compound, method, energy per unit interface area [J m-2]
Si(110) covered by LaPd₅, ML-r2SCAN, -1.08
"Si(111) covered by RhGa, with Al segregated at the interface", ML-r2SCAN, 0.18